{"compound": "Zr4Fe20B3Pd9", "space_group": "Pm-3m, No. 221", "method": "ML-DFT (r2SCAN)", "bulk modulus K [GPa]": 166}
{"compound": "Ca-Mn-Ga compound Ca10MnGa3", "space_group": "Pm, No. 6", "method": "ML-r2SCAN+rVV10", "bulk modulus K [GPa]": 27.0}
{"compound": "tantalum silicide (Ta2Si)", "space_group": "P-62m, No. 189", "method": "ML-DFT (r2SCAN)", "bulk modulus K [GPa]": 223}
{"compound": "Pt-Ni-Ga compound Pt5Ni6Ga", "space_group": "P4_122, No. 91", "method": "ML-DFT (r2SCAN)", "bulk modulus K [GPa]": 226}
{"compound": "hafnium zirconium thallium boride (HfZrTlB2)", "space_group": "P-3m1, No. 164", "method": "ML-DFT (r2SCAN)", "bulk modulus K [GPa]": 137}
{"compound": "Cu4SrO5", "space_group": "C2/c", "method": "ML-r2SCAN+rVV10", "bulk modulus K [GPa]": 112}
{"compound": "ytterbium titanium oxide (YbTi8O6)", "space_group": "C2/m, No. 12", "method": "ML-DFT-PBEsol", "bulk modulus K [GPa]": 178}
{"compound": "lanthanum silver antimonide (La3Ag2Sb2)", "space_group": "C2/m, No. 12", "method": "ML-DFT (r2SCAN)", "bulk modulus K [GPa]": 57}
{"compound": "hafnium zirconium germanide (Hf2Zr3Ge5)", "space_group": "Amm2, No. 38", "method": "ML-DFT (r2SCAN)", "bulk modulus K [GPa]": 134}
{"compound": "Bi2Ge4Se7", "space_group": "Cm, No. 8", "method": "ML-r2SCAN+D4", "bulk modulus K [GPa]": 29.6}
{"compound": "Mn-Be-Ga-Fe compound Mn2BeGaFe6", "space_group": "Fm-3m, No. 225", "method": "ML-DFT (r2SCAN)", "bulk modulus K [GPa]": 137}
{"compound": "sodium thallium fluoride (NaTlF4)", "space_group": "P4/mmm, No. 123", "method": "ML-r2SCAN+rVV10", "bulk modulus K [GPa]": 77}
{"compound": "cesium calcium chloride (Cs4CaCl6)", "space_group": "R-3c, No. 167", "method": "ML-r2SCAN+rVV10", "bulk modulus K [GPa]": 17.3}
{"compound": "yttrium hafnium iron telluride (Y4Hf2FeTe2)", "space_group": "I-42m, No. 121", "method": "ML-DFT (r2SCAN)", "bulk modulus K [GPa]": 67}
{"compound": "lanthanum copper indium selenide (La2CuInSe5)", "space_group": "Cmc2_1, No. 36", "method": "ML-r2SCAN+rVV10", "bulk modulus K [GPa]": 67}
{"compound": "GeP2", "space_group": "Pnma, No. 62", "method": "ML-DFT (r2SCAN)", "bulk modulus K [GPa]": 22.7}
{"compound": "barium palladium boride (Ba3Pd8B6)", "space_group": "Fmmm, No. 69", "method": "ML-DFT (r2SCAN)", "bulk modulus K [GPa]": 111}
{"compound": "Cu-Sn compound Cu3Sn7", "space_group": "Im-3m, No. 229", "method": "ML-DFT (r2SCAN)", "bulk modulus K [GPa]": 68}
{"compound": "strontium rhodium copper phosphide (Sr2Rh4CuP3)", "space_group": "P-4m2, No. 115", "method": "ML-DFT (r2SCAN)", "bulk modulus K [GPa]": 136}
{"compound": "Ti2Cu6SiGe", "space_group": "C222_1, No. 20", "method": "ML-DFT (r2SCAN)", "bulk modulus K [GPa]": 155}
{"compound": "Ag-Ni compound Ag2Ni", "space_group": "R-3m, No. 166", "method": "ML-DFT (r2SCAN)", "bulk modulus K [GPa]": 120}
{"compound": "lutetium silver scandium oxide (LuAg2ScO4)", "space_group": "P-3m1, No. 164", "method": "ML-r2SCAN+rVV10", "bulk modulus K [GPa]": 135}
{"compound": "Y-Mn-Zn compound Y4Mn4Zn", "space_group": "C2/m, No. 12", "method": "ML-DFT (r2SCAN)", "bulk modulus K [GPa]": 53}
{"compound": "K2MnF5·H2O", "space_group": "P21/m", "method": "ML-r2SCAN+U", "bulk modulus K [GPa]": 28.0}
{"compound": "Sr4ZrSi3N8", "space_group": "P1", "method": "ML-DFT (r2SCAN)", "bulk modulus K [GPa]": 116}
{"compound": "Bi2ZnB2O7", "space_group": "P1, No. 1", "method": "ML-DFT (r2SCAN)", "bulk modulus K [GPa]": 66}
{"compound": "Rb3AsS4", "space_group": "Pnma, No. 62", "method": "ML-r2SCAN+rVV10", "bulk modulus K [GPa]": 18.9}
{"compound": "CoHg", "space_group": "Pnma", "method": "ML-DFT (r2SCAN)", "bulk modulus K [GPa]": 82}
{"compound": "Ca5SrFe4Ga2Si3O21", "space_group": "P2, No. 3", "method": "ML-r2SCAN+U", "bulk modulus K [GPa]": 129}
{"compound": "Ta-Pt-Ga compound Ta4Pt5Ga4", "space_group": "P-43m, No. 215", "method": "ML-DFT (r2SCAN)", "bulk modulus K [GPa]": 200}
{"compound": "Mn9V3Co2Si8", "space_group": "C2/c", "method": "ML-DFT (r2SCAN)", "bulk modulus K [GPa]": 153}
{"compound": "Sc-Mg-Ga compound ScMg4Ga3", "space_group": "Pmmm, No. 47", "method": "ML-DFT (r2SCAN)", "bulk modulus K [GPa]": 58}